According to ML-r2SCAN, quasi-harmonic to first order, Nb2AlCd2Co3B7 in P2_1/m, No. 11 has a mean linear thermal expansion coefficient at room temperature from r2SCAN of 8.8 10⁻⁶/K.
At the ML-r2SCAN level, Mg5Ga6O14 in C2/m shows a mean linear CTE at room temperature of 7.0 10⁻⁶/K.
At the ML-r2SCAN, quasi-harmonic to first order level, the scandium thallium sulfide Sc4TlS2 in Cmcm, No. 63 shows a mean linear thermal expansion coefficient at room temperature from r2SCAN of 11.8 10⁻⁶/K.
According to ML-r2SCAN+U, the strontium tin oxide Sr2Sn3O8 in C2/m, No. 12 has a mean linear CTE at room temperature of 6.4 10⁻⁶/K.
At the ML-r2SCAN level, CaFe3Ge2Pd2 in P2/m shows a mean linear CTE at room temperature of 13.8 10⁻⁶/K.
At the ML-r2SCAN, quasi-harmonic to first order level, the Zr-Fe-Al compound Zr3Fe6Al2 in Im-3m, No. 229 shows a mean linear thermal expansion coefficient at room temperature from r2SCAN of 9.1 10⁻⁶/K.
According to ML-r2SCAN, the Al-Mo-Ir-Pt compound Al3Mo2Ir4Pt11 in Pm-3m, No. 221 has a mean linear CTE at room temperature of 8.0 10⁻⁶/K.
At the ML-r2SCAN, quasi-harmonic to first order level, the Zn-Ga-Cu-Ag compound Zn5Ga2Cu3Ag6 in Pmma, No. 51 shows a mean linear thermal expansion coefficient at room temperature from r2SCAN of 21.2 10⁻⁶/K.
According to ML-r2SCAN, the strontium niobium oxide Sr5Nb4O15 in P-3m1, No. 164 has a mean linear CTE at room temperature of 13.2 10⁻⁶/K.
At the ML-r2SCAN, quasi-harmonic to first order level, YbMn2Cr15Mo9 in P-3m1 shows a mean linear thermal expansion coefficient at room temperature from r2SCAN of 8.2 10⁻⁶/K.
At the ML-r2SCAN, quasi-harmonic to first order level, Cs5Pr4Ge4O16F in I-4, No. 82 shows a mean linear thermal expansion coefficient at room temperature from r2SCAN of 11.5 10⁻⁶/K.
According to ML-r2SCAN, the Rh-Bi compound Rh5Bi8 in P2, No. 3 has a mean linear CTE at room temperature of 11.7 10⁻⁶/K.